Fe2In3Al4Zr6 (P63mc, hexagonal) by ML-r2SCAN -> normalized volume derivative of the magnetic moment, (V/M)(dM/dV) 2.60